# Neural-network predictions for real and hypothetical materials (not calculations)

crystal	symmetry	theory	unscreened plasma frequency [eV]
CaCu2GaSi	Imm2	ML-DFT (r2SCAN)	5.6
TiTa2Sn	Cmcm	ML-DFT (r2SCAN)	2.9
ordered BaPt2Sb1.5P0.5	P-4m2, tetragonal	ML-DFT (r2SCAN)	4.0
Hf4IrAg	P4/mmm	ML-DFT (r2SCAN)	3.6
Al2BaZn6	P4/mmm, tetragonal	ML-DFT (r2SCAN)	5.8
AlCoLa6MgRh	Pnma, orthorhombic	ML-DFT (r2SCAN)	2.0
Y5Ni2Sn	I4/mcm	ML-DFT (r2SCAN)	2.1
CoCuLaP2	I-4m2, tetragonal	ML-DFT (r2SCAN)	3.4